Values estimated by a neural network (not simulated directly):

ML-r²SCAN gives Cs2Na2Ti6O15 (space group C2/m, monoclinic) a vibrational free energy (200 K) of 51.2 meV/atom.
ML-r²SCAN gives Pd8Cu2S (space group Immm, orthorhombic) a vibrational free energy (200 K) of 0.4 meV/atom.
ML-r2SCAN+rVV10 predicts that LaAlTeO6 (space group P312, trigonal) has a vibrational free energy (200 K) of 66.1 meV/atom.
ML-r²SCAN gives LaCuGa (space group P-62m, hexagonal) a vibrational free energy (200 K) of -11.8 meV/atom.
ML-r²SCAN predicts that LiVO3 (lithium metavanadate) (space group Cc, monoclinic) has a vibrational free energy (200 K) of 66.7 meV/atom.
ML-r²SCAN gives Zn2SnHgGeAs5 (space group P4/nmm, tetragonal) a vibrational free energy (200 K) of -6.2 meV/atom.
ML-r²SCAN gives MgCaO2 (space group Pna2_1, orthorhombic) a vibrational free energy (200 K) of 55.6 meV/atom.
ML-r²SCAN gives Cs4Bi2O5 (space group C2/m) a vibrational free energy (200 K) of -0.5 meV/atom.
ML-r2SCAN+U gives GaVF6 (space group R-3, rhombohedral) a vibrational free energy (200 K) of 46.8 meV/atom.
ML-r2SCAN+rVV10 predicts that Mg2Zn2SeS3 (space group Cmc2_1, orthorhombic) has a vibrational free energy (200 K) of 21.3 meV/atom.
ML-r²SCAN predicts that CuInBaS4 (space group Imma, orthorhombic) has a vibrational free energy (200 K) of 6.2 meV/atom.
ML-r²SCAN predicts that LiYH4 (space group I4_1/a, tetragonal) has a vibrational free energy (200 K) of 131.1 meV/atom.
ML-r²SCAN gives Sr2Zn4Ge3Bi (space group P-4m2, tetragonal) a vibrational free energy (200 K) of -11.0 meV/atom.
ML-r²SCAN gives NaZnN (space group F-43m, cubic) a vibrational free energy (200 K) of 35.6 meV/atom.
ML-r²SCAN predicts that monoclinic lithium boron nitride has a vibrational free energy (200 K) of 88.9 meV/atom.
ML-r²SCAN predicts that ZrTi7N8 (space group Fm-3m, cubic) has a vibrational free energy (200 K) of 64.1 meV/atom.